Approximate values: calculated results with some random noise added.

Here the VBO (AlSb − Sc2Se3) for the zinc-blende AlSb(110)/orthorhombic Sc2Se3(001) interface is given by approximate r²SCAN+rVV10 with HSE06 band edges as 0.26 eV.
The approximate r²SCAN+rVV10 with HSE06 band edges VBO (MgI2 − CdS) for P-3m1 MgI2(0001) on F-43m CdS(111)A is -1.27 eV.
For reference, the approximate r²SCAN+rVV10 with HSE06 band edges VBO (Y2Si2O7 − ZrO2) for the monoclinic Y2Si2O7(010)/cubic ZrO2(111) interface is about 0.16 eV.
For the rhombohedral MoS2(0001)/6H SiC(0001)B interface, we find the approximate r²SCAN+rVV10 with HSE06 band edges VBO (MoS2 − SiC) to be -0.09 eV.
The VBO (InP − BaTiF6) for the cubic InP(110)/rhombohedral BaTiF6(01-12) interface, according to approximate r²SCAN+rVV10 with HSE06 band edges, is about 5.03 eV.
If approximate r²SCAN+rVV10 with HSE06 band edges is used for the orthorhombic BaAu2P4(001)/orthorhombic ThS2(100) interface, the resulting VBO (BaAu2P4 − ThS2) is about 1.05 eV.
We consider the tetragonal AlInP2(100) [zincblende (110)]/orthorhombic HfGeTe4(010) interface, for which the approximate r²SCAN+rVV10 with HSE06 band edges VBO (AlInP2 − HfGeTe4) is about -0.2 eV.
In the case of the trigonal BaMg2As2(0001)/cubic GaAs(110) interface, the VBO (BaMg2As2 − GaAs) from approximate r²SCAN+rVV10 with HSE06 band edges is -0.36 eV.
Approximate r²SCAN+rVV10 with HSE06 band edges VBO (LaYO3 − InP) for the orthorhombic LaYO3(100)/cubic InP(110) interface: -1.5 eV.
Going by approximate r²SCAN+rVV10 with HSE06 band edges, the VBO (Ba4Ta2O9 − Al2O3) for the hexagonal Ba4Ta2O9(10-10)/monoclinic Al2O3(100) interface should be about 0.75 eV.
The approximate r²SCAN+rVV10 with HSE06 band edges value of the VBO (ZnGa2Se4 − La2O2S) for I-4 ZnGa2Se4(001) on P-3m1 La2O2S(01-11) is about 1.36 eV.
Property: VBO (PbS − Cu2CdGeSe4); system: the cubic PbS(100)/tetragonal Cu2CdGeSe4(001) interface; approximate r²SCAN+rVV10 with HSE06 band edges value: 0.19 eV.
